| crystal | theory | remark | gate threshold voltage shift [V] |
|---|---|---|---|
| amorphous SiO2/HfO2 with an oxide layer of 75% Ho and 25% Ce | ML-r2SCAN | a learned potential made the glass; this method failed a lab check; the HfO2 is largely crystalline | -0.411 |
| amorphous SiO2/HfO2 stack with an oxide layer whose cations are 50% tantalum and 50% yttrium | ML-r2SCAN | a learned potential made the glass; this method failed a lab check; the HfO2 is largely crystalline | -0.194 |
| amorphous SiO2/HfO2 stack with an oxide layer whose cations are 50% europium and 50% yttrium | ML-r2SCAN | a learned potential made the glass; this method failed a lab check; the HfO2 is largely crystalline | -0.417 |
| amorphous SiO2/HfO2 stack with an oxide layer whose cations are 75% tungsten and 25% bismuth | ML-r2SCAN | a learned potential made the glass; this method failed a lab check; the HfO2 is largely crystalline | -0.396 |